# Learned estimates of DFT results for materials that may not exist

1. cubic ThN (100)/rhombohedral Bi₂Te₂Se (0001) junction: ML-r2SCAN+rVV10 (remark: this method failed a lab check) interface separation energy 1.2 J/m^2